Estimated by a model fitted to DFT

Formula; System; Theory; Binding energy (positive if they attract) (Sr_Mo(-1) + H_i(+1) → Sr_Mo–H_i(0)) [eV]
bulk 2H-MoS2; H_i defect paired with one Sr atom in place of a host Mo atom at nearest-neighbour distance; ML-estimated HSE06; 1.12